| crystal | symmetry | system | method | result |
|---|---|---|---|---|
| Re2OsC | P-6m2 | (20-21) surface | ML-DFT-r2SCAN | work function φ 5.0 eV |
| NpP4S12 | I41/a | P vacancy (Va_{P}) diffusion, ion charge: 2, path: the easiest | ML-HSE06 on a learned potential's paths | diffusion barrier 1.1 eV |